A fitted model's guesses for known or invented materials (not simulated directly):

When Sb(Sn) in tetragonal AgAsBeSnTe₄ (space group I4̄) is calculated with ML-hybrid DFT (HSE06) (remark: further charges may be stable), the transition level above valence band (0/-1) is 0.4 eV.
We ran ML-r2SCAN+rVV10 on rhombohedral Cs₄NbSbS₃ (112̄3) (space group R3m) (from the bulk band edges) and found that its ionization energy is 2.9 eV.